## YOF(0001) on a hexagonal BN(0001) substrate
ML-r2SCAN+rVV10 with HSE06 band edges results
valence band lineup (film measured from the substrate): -0.76 eV

## KLaO2(10-14) on a NiSi3P4(102) substrate
ML-r2SCAN+rVV10 with HSE06 band edges results
valence band lineup (film measured from the substrate): -1.69 eV

## Th4CdGa3 (Pa-3, #205)
ML-r²SCAN results
bulk elastic modulus: 77 GPa

## V2PO6 (Pc, #7)
ML-r2SCAN+U results
bulk elastic modulus: 162 GPa

## InxGa1−xAs (x = 0.125)/Al0.0625Ga0.9375As0.6875P0.3125 interface, pseudomorphic on GaAs(110)
ML-HSE06+SOC results
remark: this method failed a lab check
valence band lineup (first layer measured from the second layer): 0.21 eV

## BaLaS2 (R3c, #161)
ML-r2SCAN+rVV10 results
enthalpy of formation: -2.41 eV/atom

## Ag2BaSnS4(010) covered by Ta5Si3(110)
ML-r2SCAN+rVV10 with HSE06 band edges results
remark: this method failed a lab check
n-type SBH: 0.96 eV

## Sc4ZrIn5 (P4/mmm, #123)
ML-r²SCAN results
shear modulus: 42.2 GPa

## AlxGa1−xSb (x = 0.375)/Al0.4375Ga0.5625As0.5625P0.4375 interface, pseudomorphic on GaAs(001)
ML-HSE06+SOC results
remark: this method failed a lab check
conduction band lineup (second layer measured from the first layer): 0.12 eV

## Sc2Ta6BiH3O21 (Pca21)
ML-r2SCAN+U results
bulk elastic modulus: 142 GPa

## (001)-oriented argentous oxide surface (P212121, #19)
ML-r²SCAN results
work function φ: 5.37 eV

## amorphous La70Ga30 oxide
ML-r²SCAN results
remark: a learned potential made the glass
total dielectric constant (electronic + ionic): 21.9

## monolayer GeS on an Ag(100) electrode
ML-r2SCAN+rVV10 with HSE06 band edges results
remark: this method failed a lab check
n-type SBH: 0.78 eV

## (212)-oriented ordered Mg0.5Zn0.5AlInTe4 surface (P-42m, #111)
ML-r2SCAN+rVV10 results
VBM depth below vacuum: 5.54 eV

## Ni2Si(210)–RuAl(110) interface
ML-r2SCAN+rVV10 results
remark: this method failed a lab check
separation work: 4.11 J m⁻²

## (010)-oriented La3Ag2Zn3 surface (Cmcm, #63)
ML-RPBE results
H adsorption energy (RPBE): -0.48 eV

## CaAl2B2 (I4/mmm, #139)
ML-r²SCAN results
intraband plasma frequency: 4.57 eV

## GaSb(110) on a Ge(110) substrate
ML-r2SCAN+rVV10 with HSE06 band edges results
valence band lineup (film measured from the substrate): -0.21 eV

## GaAs1−xSbx (x = 0.9375)/GaSb interface, pseudomorphic on GaSb(001)
ML-HSE06+SOC results
remark: this method failed a lab check
valence band lineup (first layer measured from the second layer): -0.01 eV

## BeO(11−20)–Re(0001) interface
ML-r2SCAN+rVV10 with HSE06 band edges results
n-type SBH: 5.18 eV

## KZnBO3 (P213, #198)
ML-r²SCAN results
mh*: 7.3 m₀

## (010)-oriented Y2Ni2Bi surface (Cmmm, #65)
ML-RPBE results
C adsorption energy (RPBE): 2.39 eV

## FrYS4 (P4/nbm), (001) surface
ML-r2SCAN+rVV10 results
γ_surf: 0.45 J m⁻²

## Al0.6875Ga0.3125As0.25P0.625Sb0.125/Zn0.0625Cd0.375Mg0.5625S interface, pseudomorphic on Ge(110)
ML-HSE06+SOC results
remark: this method failed a lab check
conduction band lineup (second layer measured from the first layer): -0.26 eV

## (10-10)-oriented Si5Ge2N4 surface (P63cm, #185)
ML-r²SCAN results
VBM depth below vacuum: 5.06 eV

## RhSb/a-Al2O3 interface
ML-r²SCAN results
remark: a learned potential made the glass; this method failed a lab check
effective metal work function: 4.79 eV

## Zr3Co2In (P4/mmm), (110) surface
ML-r²SCAN results
γ_surf: 1.70 J m⁻²

## a-Ge21Sb25S54
an ML model of a learned potential results
volumetric mass density: 3.76 g cm⁻³

## Si3Ge(210) [diamond structure (310)] covered by MnAl(001)
ML-r2SCAN+rVV10 with HSE06 band edges results
remark: this method failed a lab check
n-type SBH: 0.42 eV

## Ni3Ag/a-HfSiO4 interface
ML-r²SCAN results
remark: a learned potential made the glass; this method failed a lab check
effective metal work function: 4.30 eV

## I-42d CuAlS2(103) on Fm-3m ZrO2(111)
ML-r2SCAN+rVV10 with HSE06 band edges results
valence band lineup (film measured from the substrate): 2.64 eV

## Ag2GeS3(100) on a ZnP2(001) substrate
ML-r2SCAN+rVV10 with HSE06 band edges results
valence band lineup (film measured from the substrate): -0.44 eV